Surrogate-model predictions

At the ML-r2SCAN+rVV10 level, TaSi₂(10-11) [P6₄22] on top of ThCu₂P₂(0001) [P-3m1] (remark: this method failed a lab check: work of separation) shows a work of separation of 1.8 J/m².

At the ML-r2SCAN+rVV10 level, LiPd(0001) [P-6m2] on top of PdSb₂(100) [Pa-3] shows a work of separation of 2 J/m².

According to ML-r2SCAN+rVV10, Cmcm CaAg(010) on Pnma BaCu2Se2(101) (remark: this method failed a lab check: work of separation) has a work of separation of 1.2 J/m².

According to ML-r2SCAN+rVV10, Pm-3m AuZn(110) on P-6m2 MoP(10-11) has a work of separation of 2.7 J/m².

At the ML-r2SCAN+rVV10 level, Mo(100) [Im-3m] on top of W₂C(111) [Pbcn] shows a work of separation of 5.3 J/m².

At the ML-r2SCAN+rVV10 level, HoHg(111) [Pm-3m] on top of SnTe(111) [Fm-3m] (remark: this method failed a lab check: work of separation) shows a work of separation of 2.2 J/m².

According to ML-r2SCAN+rVV10, Tm(0001) [P6₃/mmc] on top of SbI₃(0001) [R-3] (remark: this method failed a lab check: work of separation) has a work of separation of 2 J/m².

According to ML-r2SCAN+rVV10, I41/amd ZrSiO4(110) on I4/mmm Na4OI2(001) has a work of separation of 0.4 J/m².

According to ML-r2SCAN+rVV10, I4/mmm In(101) on I-42d CuAlS2(101) (remark: this method failed a lab check: work of separation) has a work of separation of 0.7 J/m².

According to ML-r2SCAN+rVV10, LuIr₂(100) [Fd-3m] on top of InP(100) [F-43m] (remark: this method failed a lab check: work of separation) has a work of separation of 3.2 J/m².

According to ML-r2SCAN+rVV10, Cmcm CaAg(010) on I4/mmm Y2BiO2(101) has a work of separation of 1.4 J/m².

According to ML-r2SCAN+rVV10, CaTiO₃(010) [Pnma] on top of Ag₂O₃(010) [Fdd2] has a work of separation of 1.9 J/m².

At the ML-r2SCAN+rVV10 level, Pb(111) [Fm-3m] on top of LaRu₂(111) [Fd-3m] shows a work of separation of 2 J/m².

According to ML-r2SCAN+rVV10, ScRh₃(111) [Pm-3m] on top of HfW₂(111) [Fd-3m] has a work of separation of 5.5 J/m².

According to ML-r2SCAN+rVV10, InTe(100) [Fm-3m] on top of TiO₂(100) [P4₂/mnm] (remark: this method failed a lab check: work of separation) has a work of separation of 0.5 J/m².

According to ML-r2SCAN+rVV10, Zr(0001) [P6₃/mmc] on top of NbIr₃(100) [Pm-3m] has a work of separation of 6.2 J/m².

According to ML-r2SCAN+rVV10, TiSi(001) [Pnma] on top of SnO₂(100) [P4₂/mnm] (remark: this method failed a lab check: work of separation) has a work of separation of 2.2 J/m².

According to ML-r2SCAN+rVV10, YRh₂(111) [Fd-3m] on top of K₂O(111) [Fm-3m] (remark: this method failed a lab check: work of separation) has a work of separation of 1.6 J/m².

According to ML-r2SCAN+rVV10, KHoS₂(10-11) [R-3m] on top of MgSe(100) [Fm-3m] has a work of separation of 0.4 J/m².

At the ML-r2SCAN+rVV10 level, Mg(0001) [P6₃/mmc] on top of Y₂C(10-14) [R-3m] shows a work of separation of 1.3 J/m².

At the ML-r2SCAN+rVV10 level, FeNi(001) [P4/mmm] on top of Ti₈Se₃(001) [C2/m] shows a work of separation of 3.5 J/m².

At the ML-r2SCAN+rVV10 level, Fm-3m Al(111) on R-3m Pt2Te3(0001) shows a work of separation of 0.7 J/m².

According to ML-r2SCAN+rVV10, Ti(0001) [P6₃/mmc] on top of Ru₂Si(001) [Pnma] has a work of separation of 5.5 J/m².

At the ML-r2SCAN+rVV10 level, Ta(100) [Im-3m] on top of LaCu₂(10-11) [P6/mmm] shows a work of separation of 2.9 J/m².